orthorhombic La2O5Ti, temperature: 300 K | ML-r²SCAN | 90% quantile of the κ_L-weighted phonon frequency distribution: 266 cm-1
amorphous B50Si18H13C19 at 1.909 g/cm³ | ML-r²SCAN+rVV10 (remark: a learned potential made the glass) | mean bond length: 1.833 Å
hexagonal CsKO4ScTl (P63/mmc, #194) | ML-r²SCAN with spin–orbit coupling | conduction-band spin-splitting coefficient α: 0.0000 eV Å
rhombohedral As4Ga4SZn (R3m, #160) | ML-r²SCAN | splitting of the top two valence bands: 0.001 eV